Surrogate-model predictions

Crystal	Theory	Ideal work of separation [J m-2]
I-42d CuAlTe2(110) on Fm-3m Rb2Te(110)	estimated r2SCAN+rVV10	0.51
film of cobalt disilicide (110) (Fm-3m) on Pt5Se4(001) (P2_1/c)	estimated r2SCAN+rVV10	1.99